Estimates from a network trained on simulations (not calculations)

With ML-DFT (r2SCAN), we obtain for Cs3PdF5 [P4/mbm, tetragonal] a hole effective mass of 24.4 m0.
Calculations on a (1 1 1)-oriented surface of MgRePt4 [Pmmm, orthorhombic] with ML-DFT (r2SCAN) yield a specific surface energy of 1.97 J/m².
Calculations on ZrPb [P63/mmc, hexagonal] with ML-DFT (r2SCAN) yield an electron-phonon resistivity at 300 K of 41.7 μΩ cm.
Calculations on amorphous Hf48La27Si19Ta6 oxide with ML-r2SCAN with HSE06's shift (remark: a learned potential made the glass; this method failed a lab check) yield an estimated Tauc band gap of 5.50 eV.